Values estimated by a neural network for real and hypothetical materials (not first-principles results):

Within ML-DFT-r2SCAN, monoclinic MgTiCoRh (C2/m, #12) is found to have a ΔHf of -0.45 eV atom⁻¹.
cubic RhIrIn2 (Fm-3m, #225) was studied in ML-DFT-r2SCAN, where its ΔHf equals -0.33 eV atom⁻¹.